Approximate values: calculated results with some random noise added.

For vanadium dissolved in Rh at 800 K, the free energy of segregation to grain boundaries at the approximate r²SCAN level of theory is -0.2 eV.
With exchange and correlation described by approximate r2SCAN+rVV10, the unrelaxed work of separation for the Mg(10-10)/1L WSe2 junction is about 1.0 J/m².
Our approximate HSE estimate of the transition level above valence band (+2/+1) for the germanium-vacancy pair (Ge_Si–Vac_C) in 4H-carborundum is about 2.04 eV.
System: the oxygen-oxygen pair (O_S–O_S) in 2H-moly disulfide; functional: approximate r²SCAN; lowest energy found relative to the nearest pair (charge 0, 4.77 Å apart): 0.01 eV.
In the approximate HSE06+SOC description of the AlSb0.125P0.875/GaP0.625As0.375 interface, pseudomorphic on Al0.125Ga0.875P(001), the hole barrier from the first layer into the second is -0.2 eV.
For the boron-hafnium pair (B_Si–Hf_Si) in β-trisilicon tetranitride (P63/m, no. 176) (remark: some electrons of B_Si–Hf_Si(-2) may be the host's own; some electrons of B_Si–Hf_Si(-3) may be the host's own), approximate HSE gives the transition level below conduction band (-2/-3) as about 0.54 eV.
At the approximate r2SCAN (VASP, on a learned potential's structure, coarse mesh) level, the segregation energy per defect for the Ir Σ11(113) GB with P substituted at its most open site is -1.8 eV.
Within approximate r²SCAN, the partition energy (inside Al0.25Ga0.75As less inside GaAs) for In substituting for Al or Ga at the Al0.25Ga0.75As/GaAs(001) interface (incorporated dose: 1.56x10^14 at/cm2) comes to 0.02 eV.
